Estimates, from a fitted model

For each compound: ML-estimated volume per atom V₀ [Å³]; ML-estimated bulk modulus [GPa]
Ag0.1Pd0.9F4: 13.01 28.5
YbBiP2O8: 12.87 91
C2F5Fe2H3Na3: 11.95 39.1
Ga2As3H6C3O9: 12.52 20.2
La4Ta3In3C2O22: 13.17 119
Ba3MnH7: 15.93 35.1
Rb0.4Cs0.6NaPtF6: 16.06 25.6
Y4Ga2O9: 13.82 137
BaTa2Fe2Pt3S12: 20.3 52
EuAl4Si2Pt: 18.78 93
Ca2AgP5O15: 13.31 62
Ba3Ce2Cl2C5O15: 14.45 61
GdH7N8SeSi2: 11.46 34.8
AsH7N2O4Zn: 9.45 29.2
CsCoS4P: 26.3 18.5
CsVTe6As: 34.9 15.6
NaCr3H6S2O14: 9.66 65
GaB2Se2Cl4: 25.2 11.7
CsAlPO4F: 14.62 55
K6CaCu3Au2F20: 15.48 40.3
ReH4PO4: 10.64 23.7
La2GaCuAs5: 21.8 80
Ca13Si6Ge8As22: 23.5 53
Cs2Ru9N3S9Cl2: 19.40 56